formula; space group; system; functional; remark; result
a-Ge–As–Se (36 at.% Ge, 52 at.% As and 12 at.% Se); -; -; ML-r²SCAN with HSE06's shift; "a learned potential made the glass; this method failed a lab check"; predicted Tauc band gap 0.58 eV
Ru; P63/mmc; manganese dissolved at low concentration; ML-r²SCAN; -; dissolution energy from the elemental solute 0.14 eV
ditantalum silicide on InAlP2(110); -; -; ML-r²SCAN; -; interface energy E_int 1.28 J/m²
amorphous Si48Al40Ni12 oxide; -; -; ML-r²SCAN+rVV10; a learned potential made the glass; dens. 2.76 g/cm³